Crystal & Symmetry & Case & Functional & Remark & Result \\
\hline
stack of two LuBr$_2$ monolayers & - & - & ML-r²SCAN+rVV10 & this method failed a lab check & work of adhesion 0.20 J/m2 \\
MoN-terminated δ-MoN-type MoN (11$\bar{2}$0)/Zn (0001) interface & - & - & ML-r²SCAN+rVV10 & this method failed a lab check & interfacial work of separation 2.1 J/m2 \\
MgPb$_3$S$_2$Se$_2$ & I4/mmm & (112)-oriented surface, from the bulk band edges & ML-hybrid DFT (HSE06) & - & E$_{vac}$ − E$_{VBM}$ 4.4 eV \\
Ge$_2$HfMoO$_8$ & I$\bar{4}$m2 & - & ML-DFT (r2SCAN) & - & effective mass of a hole (m*$_h$) 6 m0 \\
MoGa12 & Im-3 & (211) surface & ML-DFT (r2SCAN) & - & vacuum work function 4.2 eV \\
S$_8$TlV$_4$ & R3m & (10$\bar{1}$4)-oriented surface & ML-DFT (r2SCAN) & - & r²SCAN adsorption energy of OH 0.1 eV \\
Sc2TiO5 & Amm2 & - & ML-DFT (r2SCAN) & - & ε$_∞$ (r2SCAN) 4.4 \\
MgN$_2$Si & Pmc2$_1$ & interstitial Mg & ML-r²SCAN with HSE06 band edges & further charges may be stable & charge-state transition level (+/0) referenced to the VBM 4.3 eV \\